Estimated by a model fitted to DFT

- film of Mo3Ga(110) on YAg(110): ML-predicted r²SCAN+rVV10 work of separation 3.25 J m⁻²
- Fm-3m ScS(100) on P-31c Ti3O(10-11): ML-predicted r²SCAN+rVV10 work of separation 1.76 J m⁻²